Rough figures, taken from calculations and perturbed at random.

The short answer is that the approximate r²SCAN work per unit area to separate the interface without relaxation for the CdGa–a-Al2O3 interface (remark: a learned potential made the glass) is 0.36 J m-2.
In the approximate r²SCAN+rVV10 description of the monolayer TiS3/Sn(100) interface, the energy per unit area to separate the interface into unrelaxed slabs is 0.71 J m-2.
Using approximate r²SCAN, we find that the work per unit area to separate the interface without relaxation for Ta3Ru on amorphous ZrO2 (remark: a learned potential made the glass) is 3.51 J m-2.
Note on crystalline Ti on amorphous HfO2 (remark: a learned potential made the glass): work per unit area to separate the interface without relaxation with approximate r²SCAN is about 4.7 J m-2.
The approximate r²SCAN+rVV10 functional places the energy per unit area to separate the interface into unrelaxed slabs for monolayer ZrS3 on NiSi2(110) at about 0.2 J m-2.
The table lists the approximate r²SCAN work per unit area to separate the interface without relaxation for the crystalline Cr–a-HfO2 interface, with 7 interfacial O atoms per nm² (remark: a learned potential made the glass) as 2.07 J m-2.
[approximate r²SCAN] The work per unit area to separate the interface without relaxation for the PdSi–a-Al2O3 interface (remark: a learned potential made the glass) is about 1.34 J m-2.
